Crystal, Space group, Case, Theory, Remark, Result
Er4AlOsPt2, "Fm-3m, cubic", -, ML-PBEsol, -, resistivity ρ at 300 K 23.3 μΩ·cm
Mg2Si2AsP3, "C2, monoclinic", Pm_Mg, ML-r2SCAN with HSE06 band edges, further charges may be stable; 4f levels left out, E(+/0) - E_VBM 1.84 eV
Cu3NiO6, "Pmna, orthorhombic", -, ML-HSE06, -, ion-clamped dielectric constant 9.4
HgCd2SeS2, "Cmc21, orthorhombic", H_i, ML-HSE06, further charges may be stable, E(+/0) - E_VBM 1.39 eV